# Machine-learning estimates for materials that may not exist

gallium in rhodium at 450 K / ML-r²SCAN / GB segregation free energy -0.33 eV
palladium in aluminum at 750 K / ML-r²SCAN / GB segregation free energy -0.37 eV
hydrogen in palladium at 850 K / ML-r²SCAN / GB segregation free energy -0.10 eV
tin in ruthenium at 400 K / ML-r²SCAN / GB segregation free energy -0.71 eV
manganese in molybdenum at 700 K / ML-r²SCAN / GB segregation free energy -0.38 eV
lanthanum in silver at 700 K / ML-r²SCAN / GB segregation free energy -0.91 eV
gallium in silver at 700 K / ML-r²SCAN / GB segregation free energy -0.19 eV
thallium in silver at 450 K / ML-r²SCAN / GB segregation free energy -0.27 eV
chlorine in tantalum at 400 K / ML-r²SCAN / GB segregation free energy -1.91 eV
gallium in tungsten at 750 K / ML-r²SCAN / GB segregation free energy -0.99 eV
barium in copper at 400 K / ML-r²SCAN / GB segregation free energy -2.33 eV
thallium in copper at 500 K / ML-r²SCAN / GB segregation free energy -0.75 eV
nitrogen in platinum at 500 K / ML-r²SCAN / GB segregation free energy -0.40 eV
Sn in Co at 550 K / ML-r²SCAN / GB segregation free energy -0.65 eV
C in Ni at 800 K / ML-r²SCAN / GB segregation free energy -0.80 eV
tin in ruthenium at 800 K / ML-r²SCAN / GB segregation free energy -0.69 eV
potassium in platinum at 450 K / ML-r²SCAN / GB segregation free energy -1.35 eV
tin in gold at 900 K / ML-r²SCAN / GB segregation free energy -0.31 eV
arsenic in aluminum at 800 K / ML-r²SCAN / GB segregation free energy -0.46 eV
Pb in Ir at 800 K / ML-r²SCAN / GB segregation free energy -1.28 eV
sodium in aluminum at 850 K / ML-r²SCAN / GB segregation free energy -0.76 eV
technetium in tungsten at 650 K / ML-r²SCAN / GB segregation free energy -0.62 eV
S in hcp Co at 450 K / ML-r²SCAN / GB segregation free energy -0.99 eV
zirconium in tantalum at 500 K / ML-r²SCAN / GB segregation free energy -0.54 eV
zirconium in silver at 500 K / ML-r²SCAN / GB segregation free energy -0.16 eV
strontium in ruthenium at 900 K / ML-r²SCAN / GB segregation free energy -1.63 eV
manganese in iridium at 500 K / ML-r²SCAN / GB segregation free energy -0.17 eV
strontium in iridium at 700 K / ML-r²SCAN / GB segregation free energy -2.28 eV
bismuth in rhodium at 650 K / ML-r²SCAN / GB segregation free energy -0.93 eV
zinc in aluminum at 400 K / ML-r²SCAN / GB segregation free energy -0.16 eV
nitrogen in nickel at 750 K / ML-r²SCAN / GB segregation free energy -0.82 eV
P solute in hcp Co at 700 K / ML-r²SCAN / GB segregation free energy -0.78 eV